## Cu3FeO4 [C2/c, #15]
ML-DFT-HSE06 results
optical dielectric constant: 6.06

## SrAgAs [F-43c, #219]
ML-DFT-HSE06 results
optical dielectric constant: 12.2

## Pa6In4GeSbO24 [P4_2nm, #102]
ML-DFT-r2SCAN results
ε_∞ (r2SCAN): 5.48

## Ga5AgSe4S4 [P-42m]
ML-DFT-r2SCAN results
optical dielectric constant: 6.32

## YCoF5 [C2/c]
ML-r2SCAN+U and HSE06 results
optical dielectric constant: 2.18

## CdV2O6 [P-31m, #162]
ML-DFT-r2SCAN results
ε_∞ (r2SCAN): 7.38

## Sc2SiO5 [Cmc2_1, #36]
ML-DFT-r2SCAN results
ε_∞ (r2SCAN): 3.46

## BRhF6 [R-3, #148]
ML-DFT-HSE06 results
optical dielectric constant: 2.66

## CuAu2O4 [P1, #1]
ML-DFT-HSE06 results
optical dielectric constant: 6.29

## Cs3Tl3Ge2Br12 [P21/m]
ML-DFT-HSE06 results
optical dielectric constant: 3.79

## RbScS2 [R-3m, #166]
ML-DFT-r2SCAN results
optical dielectric constant: 5.10

## AcYO3 [C2, #5]
ML-DFT-r2SCAN results
optical dielectric constant: 3.87

## Zr3Mn8ReO24 [P6122]
ML-DFT-r2SCAN results
optical dielectric constant: 7.08

## Sb2TeSe3 [Pna2_1, #33]
ML-DFT-r2SCAN results
ε_∞ (r2SCAN): 16.0

## BaSr3Ca2O8 [R-3]
ML-DFT-HSE06 results
optical dielectric constant: 3.21

## La2Hf2O7 [Fd-3m, #227]
ML-HSE06, on the structure from r2SCAN results
HSE06 electronic dielectric constant: 4.07